These calculated values have been blurred a little, so none is exact.

With approximate r²SCAN+rVV10 with HSE06 band edges, the p-SBH for P-3m1 Sb2Te(0001) on Cmcm TlI(001) (remark: this method failed a lab check: a barrier's change between two metals on one substrate) is 2.00 eV.
The value we adopt for the approximate HSE06+SOC valence band lineup (first layer measured from the second layer) of ZnSe/Cd0.6875Mg0.3125S on GaAs(001) is about 0.94 eV.
With exchange and correlation described by approximate DFT (r2SCAN), the site energy inside Si0.5Ge0.5 with respect to that inside Si for an interfacial As_Ge or As_Si defect in the Si0.5Ge0.5/Si(001) heterostructure (1.69×10¹⁴ cm⁻²) (remark: the alloy is an ordered stand-in) is about 0.11 eV.
Based on approximate DFT (r2SCAN), the migration barrier E_m in the [0 1 0] direction for diffusion of interstitial molybdenum in rutile germanium(IV) oxide (q=+5, unpaired electrons: 1) (remark: r2SCAN's barrier changed by +0.49 eV from the smaller supercell to the larger, so it may not be converged in the cell's size) is estimated at about 2.50 eV.
Note that the approximate hybrid DFT (HSE06) migration barrier E_m in the [0 1 0] direction for diffusion of interstitial copper in orthorhombic yttrium(III) fluoride (q=+2, unpaired electrons: 1) is about 2.1 eV.
Estimated conduction band lineup (second layer measured from the first layer) for the β-Al0.75In0.5Ga0.75O3–β-Ga2O3 heterointerface, coherently strained to (−201)-oriented β-Al0.75In0.5Ga0.75O3 (approximate dielectric-dependent hybrid+SOC): -0.45 eV.
If you need the p-SBH for monolayer InSe on TaC(100) (remark: this method failed a lab check: a barrier's change between two contacts, against spectra), approximate r²SCAN+rVV10 with HSE06 band edges gives about 2.53 eV.
Going by approximate DFT (r2SCAN), the (1-/3-) transition level above the valence band for a complex of a vacancy on the indium sublattice and a zinc antisite on the gallium site in indium gallium zinc oxide (P2/m, no. 10, ordered alloy phase) (remark: the host may rearrange around Zn_Ga–v_In(-1); Zn_Ga–v_In can rearrange into a lower defect) should be 0.79 eV.
Note that the approximate hybrid DFT (HSE06) (1-/2-) double acceptor level above the valence band for O on S's site next to a vacancy of W in 2H-WS2 (P63/mmc) is about 0.69 eV.
According to approximate hybrid DFT (HSE06), the partitioning energy (bulk Al0.5Ga0.5As minus bulk GaAs) for P_As at the Al0.5Ga0.5As/GaAs(001) interface (1.56×10¹⁴ cm⁻²) equals -0.01 eV.
We report the approximate DFT (r2SCAN) diffusion barrier in the (0 1 0) plane (upper limit) for diffusion of interstitial tungsten in polar orthorhombic hafnium(IV) oxide (q=+6) as 2.40 eV.
